| Crystal | Space group | Method | Stiffness matrix element C11 [GPa] |
|---|---|---|---|
| CsPaP2O8 | #147 | ML-r2SCAN meta-GGA | 52 |